Estimates, from a fitted model

For each compound: ML-estimated in-plane lattice constant [nm]; ML-estimated Vickers hardness [GPa]; ML-estimated shear modulus [gigapascals]; ML-estimated elastic modulus E [GPa]
Cs4Zn3CdF12 (R-3m): 0.537, 1.97, 24, 61
zirconium difluoride (ZrF2) (Fm-3m): 0.506, 7.4, 41, 106
GdPd4Fe intermetallic (P6/mmm): 0.466, 3.86, 53, 144
Co1.98Ga1.02 intermetallic (P-62m): 0.456, 4.75, 62, 170
La0.375Li0.375Sr0.25Ti0.97V0.03O3 (Pm-3m): 0.398, 8.3, 100, 242
CdAsSe3 (R-3): 0.68, 1.27, 16, 40.9
MgH1.96F0.04 (P42/mnm): 0.450, 3.46, 34, 83
Mg2.65Ni11.35N7 (magnesium nickel nitride) (P-6): 0.67, 7.2, 69, 182